Machine-learning estimates, not calculations

crystal & space group & case & method & result \\
\hline
4H-SiC & - & Bi on Si's site next to Ga on Si's site & ML-estimated HSE06 & complex binding energy with E_F at the valence band's top 0.25 eV \\
monoclinic HfO2 & P21/c & Na on the Hf site beside an I_O substitution & surrogate HSE06 & binding energy of the pair in charge state +2 3.98 eV \\